Machine-learning estimates, not calculations

[ML-predicted HSE06] ferroelectric orthorhombic HfO2, substitutional Te on the O site next to a vanadium interstitial defect: pairing energy (positive means attraction) for (Te_O-vanadium_i)²⁺ formed from Te_O⁰ + vanadium_i²⁺ = 0.48 eV
[surrogate HSE06] α-quartz SiO2, Te at an O site next to a K atom at an interstitial site: binding energy for E_F pinned at the valence band's top = -1.32 eV
[surrogate HSE06] diamond cubic Si in Fd-3m, nearest-neighbor pair of interstitial Mn and In at a Si site: binding energy (positive if they attract) (In_Si(-1) + Mn_i(+2) → In_Si–Mn_i(+1)) = 1.15 eV
[surrogate HSE06] monoclinic Ga2O3, Mo on Ga's site next to a vacancy of O: charge-neutral pair binding energy = 0.4 eV
[ML-HSE06] wurtzite ZnO, Ag on Zn's site next to Nb on Zn's site: binding energy (positive if they attract) (between neutral defects) = 2.06 eV
[estimated HSE06] 4H-SiC in P63mc, Sc_Si-Te_Si pair: binding energy (positive if they attract) (Fermi level at mid-gap) = 0.9 eV
[estimated HSE06] bixbyite In2O3 in Ia-3, interstitial Cl as a nearest neighbour of the S_O substitutional defect: association energy for S_O(+2) + Cl_i(+1) → S_O–Cl_i(+3) = -0.33 eV
[ML-estimated HSE06] molybdenite (MoS2) in P63/mmc, Nb on Mo's site next to interstitial Mn: binding energy (positive if they attract) (Nb_Mo(-1) + Mn_i(+2) → Nb_Mo–Mn_i(+1)) = 0.98 eV
[estimated HSE06] rutile SnO2, Ga_Sn substitutional defect adjacent to Si substituting for O: binding energy (attraction positive) for Ga_Sn(-1) + Si_O(+2) → Ga_Sn–Si_O(+1) = 2.11 eV
[surrogate HSE06] θ-Al2O3, nearest-neighbor pair of a N_i interstitial and a Si atom occupying an O site: energy gain upon Si_O(+2) + N_i(+1) → Si_O–N_i(+3) = 3.9 eV
[surrogate HSE06] monoclinic ZrO2, complex of an interstitial H atom and a single In atom replacing Zr at nearest-neighbour separation: binding energy for E_F pinned at mid-gap = 0.46 eV
[surrogate HSE06] C in Fd-3m, single O atom replacing C adjacent to a single N atom replacing C: binding energy evaluated at mid-gap = 2.95 eV
[ML-predicted HSE06] wurtzite GaN, Hf on Ga's site next to interstitial N: binding energy for Hf_Ga(+1) + N_i(-1) → Hf_Ga–N_i(0) = 1.47 eV
[surrogate HSE06] zinc-blende GaAs in F-43m, Na on Ga's site next to interstitial F: complex binding energy for total charge -1 = 1.13 eV
[ML-predicted HSE06] HfZrO4 in Pc, In_Hf-La_Hf complex, an ordered alloy: binding energy (positive if they attract) (In_Hf(0) + La_Hf(+1) → In_Hf–La_Hf(+1)) = 0.91 eV
[ML-estimated HSE06] bulk 2H-WS2, substitutional Sn on the W site directly beside Ge substituting for W: binding energy (positive if they attract) (Fermi level at mid-gap) = -0.39 eV